## Mg4Sc4TiCo6Pd5 (space group I4/m), neutral Co vacancy, Co-rich
ML-r2SCAN results
formation enthalpy: 0.66 eV

## Ca2B8O15 (space group P-1), neutral B vacancy, B-rich
ML-r2SCAN results
formation enthalpy: 8.72 eV

## MgUCl4O2 (space group P63/m), neutral O vacancy, O-rich
ML-r2SCAN results
formation enthalpy: 3.92 eV

## Sc₃BiB (space group No. 221), neutral Bi vacancy (VBi), Bi-rich conditions
ML-r2SCAN results
formation enthalpy: 4.45 eV